{"formula": "monolayer MoS2 on Nb(100)", "xc": "ML-r²SCAN+rVV10 with HSE06 band edges", "remark": "this method failed a lab check", "n-type SBH [eV]": 0.8}
{"formula": "Ca3Cu8O11", "sg": "Pmmn", "case": "(001) surface", "xc": "ML-r²SCAN+U+rVV10", "ionisation energy [eV]": 3.0}
{"formula": "Ba3Te2S", "sg": "P-3m1", "xc": "ML-r²SCAN+rVV10", "average electron effective mass [m_0]": 0.4}
{"formula": "a-B0.55Si0.39Ge0.06O1.725", "xc": "ML-r²SCAN", "remark": "a learned potential made the glass", "static relative permittivity": 3.7}
{"formula": "Rb2TiW3O12", "sg": "R-3m", "xc": "ML-r²SCAN", "ΔH_f [eV per atom]": -2.5}
{"formula": "La5Ag2", "sg": "C2/m", "case": "single Ag ↔ La site swap, charge: 0", "xc": "ML-r²SCAN", "site-exchange energy for two neighboring atoms [eV]": 1.1}
{"formula": "Re2SeS3", "sg": "P-6m2", "xc": "ML-r²SCAN+rVV10", "mean linear CTE at room temperature [ppm/°C]": 7}
{"formula": "Ni2Sn13", "sg": "P-1", "case": "(010) surface plane", "xc": "an ML model of the study of adsorption in HSE06+D4 (starting from r²SCAN's structures)", "HSE06+D4 adsorption energy of carbon [eV]": 4.2}